Estimated by a model fitted to DFT

Task: estimate the ML-predicted HSE06 result for the Nb_Ca–Si_Ca complex in calcium difluoride (CaF2) (space group No. 225).
Answer: complex binding energy (positive means attraction) for neutral pair from neutral constituents 1.15 eV

Task: estimate the estimated HSE06 result for the Li_i–N_i complex in zinc monoxide (ZnO).
Answer: complex binding energy (positive means attraction) for Li_i^{1+} + N_i^{0} -> (Li_i-N_i)^{1+} 0.39 eV